Properties predicted by machine learning for real and hypothetical materials (not simulated directly).

When Pt2Cu5In (Pbam) is calculated with ML-r2SCAN meta-GGA, the reflectance at 450 nm is 55 %. We ran ML-r2SCAN meta-GGA on Y2CdSi2 (P4/mbm, no. 127) and found that its reflectance at 450 nm is 50 %. When Y8ZrN6 (R-3, no. 148) is calculated with ML-r2SCAN meta-GGA, the reflectance at 450 nm is 22 %. We ran ML-r2SCAN meta-GGA on CoPt6Cr (P-3m1, no. 164) and found that its reflectance at 450 nm is 65 %. When Zr2PdCu3 (Pmm2, no. 25) is calculated with ML-r2SCAN meta-GGA, the reflectance at 450 nm is 50 %. When Hf7Sc14SiNi28Ge21Se7 (C2/c, no. 15) is calculated with ML-r2SCAN meta-GGA, the reflectance at 450 nm is 46 %. We ran ML-r2SCAN meta-GGA on YZrNi4 (F-43m) and found that its reflectance at 450 nm is 56 %. We ran ML-r2SCAN meta-GGA on Zr2RuPt5 (Pbam, no. 55) and found that its reflectance at 450 nm is 59 %. When PdGe9Sn2 (P4/mmm, no. 123) is calculated with ML-r2SCAN meta-GGA, the reflectance at 450 nm is 62 %. When La2AuZn3In4 (P-4m2, no. 115) is calculated with ML-r2SCAN meta-GGA, the reflectance at 450 nm is 55 %. When HfNi2Be (P1, no. 1) is calculated with ML-r2SCAN meta-GGA, the reflectance at 450 nm is 52 %. When VRh5Ga6 (C2/m) is calculated with ML-r2SCAN meta-GGA, the reflectance at 450 nm is 48 %. We ran ML-r2SCAN meta-GGA on Hf3Sn2GeC (Cmcm, no. 63) and found that its reflectance at 450 nm is 51 %. When ZnIn5Se8 (F-43m, no. 216) is calculated with ML-r2SCAN+rVV10, the reflectance at 450 nm is 28 %. When K3Co3IrPbAu5 (P1, no. 1) is calculated with ML-r2SCAN meta-GGA, the reflectance at 450 nm is 48 %. When La3AuO (Cmcm, no. 63) is calculated with ML-r2SCAN meta-GGA, the reflectance at 450 nm is 51 %. We ran ML-r2SCAN meta-GGA on LaMnNiSi2 (I-4m2, no. 119) and found that its reflectance at 450 nm is 45 %. When Sc2Rh4LiCu (P4/mmm) is calculated with ML-r2SCAN meta-GGA, the reflectance at 450 nm is 48 %. When Ba2Au3Al (Pmm2, no. 25) is calculated with ML-r2SCAN meta-GGA, the reflectance at 450 nm is 44 %. We ran ML-r2SCAN meta-GGA on Al4Fe13Co3Pd10 (R-3m) and found that its reflectance at 450 nm is 52 %. We ran ML-r2SCAN meta-GGA on Ca3Ag3SiP2 (P-62m, no. 189) and found that its reflectance at 450 nm is 43 %. We ran ML-r2SCAN meta-GGA on NiCoCuGa (Pmmm, no. 47) and found that its reflectance at 450 nm is 55 %. We ran ML-r2SCAN+rVV10 on GdIn2Sn2 (R-3m, no. 166) and found that its reflectance at 450 nm is 67 %. We ran ML-r2SCAN+rVV10 on Y3P2Te (P63/mmc) and found that its reflectance at 450 nm is 31 %.